ML estimates for materials that may not exist (not first-principles results).

We ran ML-DFT (r2SCAN) on CuAu6Pt5 (Cmmm) and found that its Drude plasma energy ħΩ_p is 6.04 eV.
We ran ML-r2SCAN+U on CrRhPtO$_{6}$ (P4$_{2}$nm) and found that its Drude plasma energy ħΩ_p is 1.13 eV.
We ran ML-DFT (r2SCAN) on LaY$_{4}$Al$_{5}$ (P4/mmm) and found that its Drude plasma energy ħΩ_p is 3.22 eV.
We ran ML-DFT (r2SCAN) on ThCu5Pd (Pnma) and found that its Drude plasma energy ħΩ_p is 2.79 eV.
When Au1 Se3 Te4 Y8 (R-3m, no. 166) is calculated with ML-r2SCAN+rVV10, the Drude plasma energy ħΩ_p is 2.40 eV.
When V$_{6}$CoGa (Pmmm) is calculated with ML-DFT (r2SCAN), the Drude plasma frequency calculated with r2SCAN is 2.61 eV.
When Ni$_{2}$BeB$_{3}$ (Cmcm) is calculated with ML-DFT (r2SCAN), the Drude plasma energy ħΩ_p is 3.99 eV.
We ran ML-DFT (r2SCAN) on Sc$_{3}$HfZrCN$_{4}$ (R3m) and found that its Drude plasma energy ħΩ_p is 4.67 eV.
When TiTa$_{3}$C (P4/nmm) is calculated with ML-DFT (r2SCAN), the Drude plasma energy ħΩ_p is 4.69 eV.
When Hf4MgSn13Ge2C2 (P4/mmm) is calculated with ML-DFT (r2SCAN), the Drude plasma energy ħΩ_p is 4.35 eV.
When RuNbOP (P-3m1) is calculated with ML-DFT (r2SCAN), the Drude plasma energy ħΩ_p is 3.53 eV.
We ran ML-DFT (r2SCAN) on Sr2YAl2O7 (I4/mmm) and found that its Drude plasma energy ħΩ_p is 1.53 eV.
We ran ML-DFT (r2SCAN) on HfScCo$_{2}$Al (Imm2) and found that its Drude plasma energy ħΩ_p is 3.18 eV.
When Ir$_{8}$In (I4/mmm) is calculated with ML-DFT (r2SCAN), the Drude plasma energy ħΩ_p is 4.96 eV.
When Ca2AgNiN2 (Pmmm) is calculated with ML-DFT (r2SCAN), the Drude plasma energy ħΩ_p is 3.49 eV.
We ran ML-DFT (r2SCAN) on Ca3Ag3In8 (Immm) and found that its Drude plasma energy ħΩ_p is 3.81 eV.